Under ambient conditions, YbH3 has an ML-estimated C44 of 35.7 GPa.